Machine-learning estimates, not calculations

Pm-3m RuAl(110) on R-3m SrSn2As2(0001); ML-r2SCAN+rVV10; work per unit area to separate the interface into two free surfaces: 1.7 J/m2